A fitted model's guesses:

With ML-r2SCAN, we obtain for SrCa3Sc4Ti6Ir2Pd8 in P-4m2 a lowest free-carrier plasma energy of 1.4 eV.
Calculations on hexagonal PbI2(0001) [4H polytype] deposited on tetragonal Pr2O2Te(103) with ML-r²SCAN+rVV10 with HSE06 band edges (remark: 4f levels left out) yield an Ec(PbI2) - Ec(Pr2O2Te) of -2.2 eV.
With ML-r²SCAN + spin-orbit coupling, we obtain for Cs2RbPaF8 in I-4m2 a spin splitting ΔEVB of 0.5 meV.
Calculations on CsMnSi2O6 in C2/c with ML-r²SCAN+U yield a constant-volume specific heat capacity at 298 K of 0.51 J g⁻¹ K⁻¹.
Calculations on U2Cu2Ge in P4/mbm with ML-r2SCAN yield a speed of sound (longitudinal) of 3.6 km/s.
With ML-r2SCAN, we obtain for Zr7GaFe2Co22 in R3m a theoretical density of 8.4 g cm⁻³.
With ML-r²SCAN shifted to the HSE06 gap, we obtain for Cd3GaP3 in Pnma a refractive index for 589 nm light polarised parallel to the c-axis of 4.3.
With ML-r2SCAN, we obtain for Zr20Al5Fe2Ni3 in Amm2 a volume-normalised absorption cross-section of a small spherical particle in water over 400–700 nm of 14 μm²/μm³.